a Nb/Ga2AsSb(110) stack was studied in ML-DFT (r2SCAN), where its interface energy equals 0.29 J/m^2.
YRh on O-terminated diamond(111) was studied in ML-DFT (r2SCAN), where its interface energy equals -5.83 J/m^2.
a CuZn/CdSe(0001) stack was studied in ML-DFT (r2SCAN), where its interface energy equals 0.66 J/m^2.
Within ML-DFT (r2SCAN), RhSn on ZnO(10-10) is found to have an interface energy of 1.25 J/m^2.
Within ML-DFT (r2SCAN), a Ta2Ni/In2AsP(001) stack is found to have an interface energy of 0.30 J/m^2.
TiPt8 on Ge(110) was studied in ML-DFT (r2SCAN), where its interface energy equals -0.40 J/m^2.
Within ML-DFT (r2SCAN), Ni2P on InAs(001) is found to have an interface energy of 0.93 J/m^2.
a Mg2La/c-BN(001) stack was studied in ML-DFT (r2SCAN), where its interface energy equals 2.69 J/m^2.